{"compound": "Zn2BeSe3", "space_group": "Cc", "method": "ML-HSE06", "predicted electronic band gap [eV]": 3.20}